Values estimated by a neural network for known or invented materials.

With ML-GGA-PBEsol, we obtain for hexagonal B₂HfMn₃ (space group P6/mmm) a predicted band gap of 0.0 eV.
Calculations on tetragonal Ca₃Fe₃GaO₁₀Sr (space group P4̄2c) with ML-r2SCAN+U+rVV10 yield a predicted band gap of 2.2 eV.
With ML-r2SCAN+rVV10, we obtain for tetragonal CsNaRbTe₃Tl (space group I4̄2d) a predicted band gap of 1.1 eV.
Calculations on tetragonal Al₂Cr₅V (space group P4/mmm) with ML-r²SCAN yield a predicted band gap of 0.0 eV.
Calculations on tetragonal PdV₄W₃ (space group P4/mmm) with ML-r²SCAN yield a predicted band gap of 0.0 eV.
With ML-r²SCAN, we obtain for cubic Cu₉Sc₁₆Sn₄Y₃ (space group Pm3̄n) a predicted band gap of 0.0 eV.
Calculations on triclinic La₃O₁₁Sn₃W (space group P1) with ML-r²SCAN yield a predicted band gap of 0.9 eV.
Calculations on orthorhombic AgNaS (space group Pnma) with ML-r²SCAN yield a predicted band gap of 1.7 eV.